ML-DFT (r2SCAN) predicts that Nb3In on a ZrO2 substrate, interfacial oxygen 2 nm⁻² (remark: a learned potential made the glass) has a W_sep (unrelaxed) of 2.73 J/m^2.

ML-DFT (r2SCAN) predicts that amorphous 28.2Al2O3-43.6HfO2-28.2SiO2 (mol%) (remark: a learned potential made the glass) has a static dielectric constant ε0 of 10.4.

ML-DFT (r2SCAN) gives Ag2InSr2 (C2/m) an electron-phonon resistivity at 300 K of 49 μΩ·cm.

ML-r2SCAN+rVV10 with HSE06 band edges gives monolayer SnO on In(001) (remark: this method failed a lab check) a φBn of 1.67 eV.

ML-DFT (r2SCAN) predicts that LiO4ScSr2 (Pnna) has a mh of 2.78 mₑ.

ML-DFT (r2SCAN) predicts that largely disordered HfW on amorphous ZrO2 with 4.5 O/nm² between them (remark: a learned potential made the glass) has a W_sep (unrelaxed) of 4.18 J/m^2.

ML-DFT (r2SCAN) predicts that CaGa2O4 (monocalcium gallate) (Pbam) has an E_form of -2.41 eV per atom.

ML-DFT (r2SCAN) predicts that Y2Au/c-BN(001) has an interfacial energy per unit area (γ_int) of 2.07 J/m^2.

ML-r2SCAN with HSE06 band edges gives a Mo(V) center in apatite-type strontium vanadate fluoride (remark: further charges may be stable) a transition level ε(+/0) measured from the VBM of 4.41 eV.

ML-DFT (r2SCAN) gives the (20-21) surface of MgCr6P4 (P-6m2) an electron work function of 4.18 eV.

ML-DFT (r2SCAN) gives Ba2MgAsP (C2/m) a bulk modulus B0 of 37.2 GPa.

ML-DFT (r2SCAN) predicts that Dy2Se2S (Pnma) has a r2SCAN-calculated ε_inf of 7.71.